crystal	functional	remark	result
Cd(0001) on Ta3N5(110) (pseudobrookite structure)	ML-r2SCAN+rVV10 with HSE06 band edges	-	n-type barrier height 0.25 eV
Na(110) on a Li2SiO3(100) substrate	ML-r2SCAN+rVV10	this method failed a lab check	work of separation (WoS) 0.26 J/m^2